Machine-learning estimates for known or invented materials (not calculations):

formula	functional	remark	estimated Tauc gap [eV]
a-Si0.86Lu0.14O0.772N0.772	ML-r2SCAN with HSE06's shift	a learned potential made the glass; this method failed a lab check	4.85
a-Ge38Bi20As19Se23	ML-r2SCAN with HSE06's shift	a learned potential made the glass; this method failed a lab check	0.51
a-P0.89Zr0.11O1.573N0.582	ML-r2SCAN with HSE06's shift	a learned potential made the glass; this method failed a lab check	4.57
a-Ge42Si13Te27Se18	ML-r2SCAN with HSE06's shift	a learned potential made the glass; this method failed a lab check	0.66
amorphous Si46Hf37Bi17 oxide	ML-r2SCAN with HSE06's shift	a learned potential made the glass; this method failed a lab check	4.73
amorphous Sb31Ge9Se60	ML-r2SCAN with HSE06's shift	a learned potential made the glass; this method failed a lab check	1.45
a-B0.65Ba0.25Y0.1O0.645N0.487	ML-r2SCAN with HSE06's shift	a learned potential made the glass; this method failed a lab check	4.30
a-S18Ag61Te21	ML-r2SCAN with HSE06's shift	a learned potential made the glass; this method failed a lab check	1.09